Estimated by a model fitted to DFT

crystal & method & remark & work of separation W_sep [J/m²] \\
\hline
hexagonal YGa2 (0001) covered by tetragonal Ni3P (110) & ML-predicted r2SCAN+rVV10 & - & 3.05 \\
trigonal Er2O2Se (0001) covered by fergusonite GdNbO4 (22-1) & ML-predicted r2SCAN+rVV10 & - & 1.64 \\
K (110) deposited on VSi-terminated V3Si (001) (A15 type) & ML-predicted r2SCAN+rVV10 & this method has passed no lab check, and failed one on pairs that react & 1.1 \\
Au(111) on Nb2O5(100) (B-type pentoxide structure) & ML-predicted r2SCAN+rVV10 & this method failed a lab check: a work of adhesion's change between two substrates & 0.62 \\
C2/c Pd5B2(100) on P21/c MoO2(010) & ML-predicted r2SCAN+rVV10 & - & 1.41 \\
P4/nmm CaHI(001) on F-43m ZnSe(100) & ML-predicted r2SCAN+rVV10 & - & 0.31 \\
Sr (111) deposited on Ta2C (0001) (anti-CdI2 type) & ML-predicted r2SCAN+rVV10 & this method has passed no lab check, and failed one on pairs that react & 2.04 \\
tetragonal TiSb2 (112) covered by hexagonal Ru (0001) & ML-predicted r2SCAN+rVV10 & - & 3.43 \\
tetragonal Li2CN2 (101) covered by orthorhombic Si2N2O (100) & ML-predicted r2SCAN+rVV10 & - & 2.34 \\
cubic La (100) covered by tetragonal TaAs (001) & ML-predicted r2SCAN+rVV10 & - & 3.37 \\
Fm-3m NiSi2(110) on Pm-3m NbIr3(100) & ML-predicted r2SCAN+rVV10 & - & 4.56 \\
X1-La2SiO5 (010) covered by orthorhombic AlO2H (100) & ML-predicted r2SCAN+rVV10 & - & 0.72 \\
tetragonal TaO2 (100) covered by hexagonal AuSn (0001) & ML-predicted r2SCAN+rVV10 & - & 0.95 \\
rhombohedral Sb2TeSe2 (0001) covered by hexagonal Zr5Si3 (0001) & ML-predicted r2SCAN+rVV10 & this method failed a lab check: work of separation & 2.29 \\
hexagonal Zr5Si3 (10-10) covered by hexagonal Hf5Al3N (10-10) & ML-predicted r2SCAN+rVV10 & - & 4.19 \\
rhombohedral Sb2Te3 (0001) covered by D03 LaMg3 (110) & ML-predicted r2SCAN+rVV10 & this method failed a lab check: work of separation & 1.02 \\
rhombohedral GeSb2Te4 (0001) covered by orthorhombic Bi2O2S (110) & ML-predicted r2SCAN+rVV10 & - & 0.29 \\
orthorhombic BaCu2Se2 (001) covered by orthorhombic RbO (011) & ML-predicted r2SCAN+rVV10 & - & 0.82 \\
trigonal HfTe2 (0001) covered by cubic LaSn3 (111) & ML-predicted r2SCAN+rVV10 & - & 0.55 \\
hexagonal ZrB2 (10-11) covered by cubic CoSi2 (111) & ML-predicted r2SCAN+rVV10 & - & 3.03 \\
monoclinic CuAl (001) covered by fcc Ac (111) & ML-predicted r2SCAN+rVV10 & - & 2.65 \\
I4/mmm In(101) on P-6m2 LiPd(10-11) & ML-predicted r2SCAN+rVV10 & - & 1.92 \\
tetragonal PdS (101) covered by cubic Si (110) & ML-predicted r2SCAN+rVV10 & - & 2.1 \\
cubic Si (111) covered by hexagonal Zr (0001) & ML-predicted r2SCAN+rVV10 & this method failed a lab check: work of separation & 3.59 \\